Estimated by a model fitted to DFT

Q: What does ML-estimated r2SCAN give for Ca in interstitial configuration carrying total charge +2 in SiC (P63mc) (4H)?
A: The migration enthalpy is 2.45 eV.

Q: What does ML-estimated HSE06 give for Cu on Zr's site next to Ti on Zr's site in monoclinic ZrO2?
A: The binding energy, neutral complex from neutral partners is 0.33 eV.

Task: estimate the ML-predicted HSE06 result for a nearest-neighbor pair of tungsten on the hafnium site and a tungsten atom occupying a hafnium site in m-HfO2.
Answer: binding energy of the pair in charge state 0 0.17 eV

Task: estimate the surrogate HSE06 result for a nearest-neighbor pair of Ge at a Si site and substitutional Ag on the Si sublattice in α-quartz SiO2 (remark: shallow levels aren't counted).
Answer: transition level above valence band (-2/-3) 4.31 eV

Task: estimate the estimated HSE06 result for a nearest-neighbor pair of an extra, interstitial oxygen atom and a Si_Zn substitution in InGaZnO4 (P2/m) (an ordered alloy).
Answer: binding energy of the neutral pair 2.46 eV

Q: What does estimated HSE06 give for a complex of a single Ca atom replacing B and substitutional Be on the B site at nearest-neighbour separation in cubic BN (remark: shallow levels aren't counted)?
A: The position of the -1/-2 level above the VBM is 2.41 eV.

Q: What does estimated HSE06 give for a Cu_i interstitial beside a silicon atom occupying a gallium site in zinc-blende GaAs?
A: The equilibrium binding energy at mid-gap is -0.24 eV.

Q: What does ML-HSE06 give for Te substituting for N as a nearest neighbour of P substituting for Al in w-AlN (remark: shallow levels aren't counted)?
A: The location of ε(+1/-1) above the valence band edge is 4.27 eV.

Q: What does ML-r2SCAN give for mobile interstitial Ag in charge state +2 in bixbyite In2O3?
A: The migration enthalpy is 0.85 eV.

Task: estimate the ML-estimated HSE06 result for a vacancy on the Al sublattice directly beside one P atom in place of a host O atom in α-Al2O3.
Answer: energy gain upon P_O(+2) + v_Al(-2) → P_O–v_Al(0) 5.35 eV

Q: What does ML-estimated HSE06 give for a Li_i interstitial beside interstitial H in wurtzite GaN?
A: The pair binding energy (H_i(-1) + Li_i(+1) → H_i–Li_i(0)) is 1.02 eV.

Task: estimate the estimated HSE06 result for the interstitial Mo atom, q = +3 in ZnSe (zinc-blende).
Answer: kinetic barrier to long-range diffusion 1.49 eV